Estimates for ideal, clean interfaces

## orthorhombic Ag3AsS4 (010) grown on orthorhombic Ba2ZnAs2 (110)
surrogate r2SCAN+rVV10 results
ideal work of separation: 1.03 J/m²

## P63/mmc NbSe2(0001) on P21/c Ba2TiO4(010)
surrogate r2SCAN+rVV10 results
remark: this method failed a lab check: work of separation
ideal work of separation: 0.49 J/m²

## cubic AuZn (111) grown on hexagonal Cd (0001)
surrogate r2SCAN+rVV10 results
ideal work of separation: 1.58 J/m²

## cubic CoAl (110) grown on orthorhombic RuSb2 (010)
surrogate r2SCAN+rVV10 results
remark: this method failed a lab check: work of separation
ideal work of separation: 2.04 J/m²

## hexagonal Pd2Ge (11-21) grown on monoclinic CoGe (100)
surrogate r2SCAN+rVV10 results
ideal work of separation: 2.61 J/m²

## tetragonal Cu2CdSiTe4 (001) grown on rhombohedral KLaO2 (0001)
surrogate r2SCAN+rVV10 results
ideal work of separation: 0.27 J/m²

## Fd-3m MgAl2O4(110) on P-4m2 AlGaAs2(100) [zincblende (110)]
surrogate r2SCAN+rVV10 results
ideal work of separation: 1.6 J/m²

## Fm-3m ErSb(100) on P63/mmc Mg(10-11)
surrogate r2SCAN+rVV10 results
ideal work of separation: 1.18 J/m²

## cubic ZrN (100) grown on monoclinic In2Ge2O7 (010)
surrogate r2SCAN+rVV10 results
remark: this method failed a lab check: work of separation
ideal work of separation: 2.24 J/m²

## hexagonal LaGa2 (10-11) grown on monoclinic HfS3 (001)
surrogate r2SCAN+rVV10 results
remark: this method failed a lab check: work of separation
ideal work of separation: 1.04 J/m²

## P6/mmm AlB2(10-12) on Fm-3m LaN(100)
surrogate r2SCAN+rVV10 results
remark: this method failed a lab check: work of separation
ideal work of separation: 1.95 J/m²

## Ni(001) on Mo-ended MoB2(0001) (rhombohedral MoB2 structure)
surrogate r2SCAN+rVV10 results
remark: this method has passed no lab check, and failed one on pairs that react
ideal work of separation: 5.13 J/m²

## tetragonal TiGa3 (112) grown on cubic LaPb3 (110)
surrogate r2SCAN+rVV10 results
ideal work of separation: 1.54 J/m²

## A15 Cr3Si (110) grown on half-Heusler TaRuSb (110)
surrogate r2SCAN+rVV10 results
remark: this method failed a lab check: work of separation
ideal work of separation: 4.36 J/m²

## Ni (111)/MoSi2 (101)
surrogate r2SCAN+rVV10 results
remark: this method has passed no lab check, and failed one on pairs that react
ideal work of separation: 4.47 J/m²

## orthorhombic Ta5B6 (010) grown on cubic HfC (100)
surrogate r2SCAN+rVV10 results
ideal work of separation: 4.72 J/m²

## cubic Cu3Au (100) grown on cubic ZnGa2O4 (100)
surrogate r2SCAN+rVV10 results
remark: this method failed a lab check: work of separation
ideal work of separation: 1.94 J/m²

## tetragonal HfSiS (001) grown on B20 PdGa (111)
surrogate r2SCAN+rVV10 results
ideal work of separation: 1.13 J/m²

## P2/c InNbO4(110) on Fd-3m MgSc2S4(110)
surrogate r2SCAN+rVV10 results
ideal work of separation: 1.42 J/m²

## Fm-3m Ag(110) on Fm-3m RbCl(110)
surrogate r2SCAN+rVV10 results
remark: this method failed a lab check: work of separation
ideal work of separation: 0.39 J/m²

## P4132 Ta3Al2C(100) on Ibam Ba2ZnSb2(010)
surrogate r2SCAN+rVV10 results
remark: this method failed a lab check: work of separation
ideal work of separation: 1.76 J/m²

## B2 HoRh (110) grown on hexagonal Zr (0001)
surrogate r2SCAN+rVV10 results
ideal work of separation: 3.23 J/m²

## La (001)/Si-ended RuSi (111)
surrogate r2SCAN+rVV10 results
remark: this method has passed no lab check, and failed one on pairs that react
ideal work of separation: 3.47 J/m²

## Y (0001)/Pt-ended PtCoO2 (0001)
surrogate r2SCAN+rVV10 results
remark: this method has passed no lab check, and failed one on pairs that react
ideal work of separation: 5.92 J/m²

## orthorhombic Sc2S3 (001) grown on monoclinic ScNbO4 (110)
surrogate r2SCAN+rVV10 results
ideal work of separation: 0.84 J/m²

## Sr (111)/N-ended Ta2N (0001)
surrogate r2SCAN+rVV10 results
remark: this method has passed no lab check, and failed one on pairs that react
ideal work of separation: 2.33 J/m²

## Fm-3m PtIn2(111) on Im-3m Li(110)
surrogate r2SCAN+rVV10 results
ideal work of separation: 1.84 J/m²

## P-3m1 Ag2F(01-11) on F-43m AlAs(110)
surrogate r2SCAN+rVV10 results
remark: this method failed a lab check: work of separation
ideal work of separation: 1.5 J/m²

## tetragonal CoSn2 (101) grown on tetragonal ZrS (001)
surrogate r2SCAN+rVV10 results
ideal work of separation: 0.56 J/m²

## tetragonal MnPd (001) grown on cubic Ir3Ge7 (100)
surrogate r2SCAN+rVV10 results
ideal work of separation: 3.1 J/m²

## R-3m B13C2(01-12) on I-4 Zr3Te(110)
surrogate r2SCAN+rVV10 results
ideal work of separation: 5.47 J/m²

## monoclinic Ta2Se3 (10-1) grown on B27-TiB (001)
surrogate r2SCAN+rVV10 results
ideal work of separation: 1.6 J/m²